Within an ML model of a dielectric-dependent hybrid+SOC, the β-Al0.75In0.25GaO3/β-Al0.75In0.5Ga0.75O3 interface grown on β-Ga2O3(010) (remark: this method failed a lab check) is found to have an E_v(β-Al0.75In0.25GaO3) - E_v(β-Al0.75In0.5Ga0.75O3) of -0.03 eV.